Estimated by a model fitted to DFT

According to estimated HSE06, a sodium atom at an interstitial site beside a palladium atom occupying a silicon site in diamond cubic Si (space group Fd-3m) has a fixed-charge binding energy (q = +1) of 0.24 eV.
According to estimated HSE06, the Al_Y-Mo_Y pair in cubic Y2O3 (space group Ia-3) has a binding energy of the 0 complex of 0.32 eV.
At the ML-predicted HSE06 level, Be on La's site next to K on La's site in rhombohedral LaAlO3 shows a binding energy with pair and constituents neutral of 1.35 eV.
According to ML-predicted HSE06, Lu on Ga's site next to interstitial N in wurtzite GaN has a binding energy (positive if they attract) (Lu_Ga(0) + N_i(+3) → Lu_Ga–N_i(+3)) of 0.21 eV.
At the estimated HSE06 level, Ga in place of one O atom next to a N_O substitution in wurtzite ZnO (space group P63mc) shows a complex binding energy, Ga_O(-1) + N_O(-1) → Ga_O–N_O(-2) of -0.13 eV.
At the ML-estimated HSE06 level, F on Si's site next to P on C's site in 4H-SiC (space group P63mc) shows a stabilization energy of the pair in F_Si(0) + P_C(+1) → F_Si–P_C(+1) of 1.87 eV.
At the ML-predicted HSE06 level, Si substituting for Hf paired with interstitial N in HfO2 (space group Pca21) shows a binding energy of the neutral pair of 1.19 eV.
According to ML-HSE06, B on Ti's site next to Si on O's site in rutile TiO2 has a fixed-charge binding energy (q = +1) of 2.05 eV.